Estimated by a model fitted to DFT

## bixbyite In2O3 (Ia-3), Al substitutional on In paired with a Se substitutional on O
ML-predicted HSE06 results
pair binding energy (positive = bound) for neutral pair from neutral constituents: 0.38 eV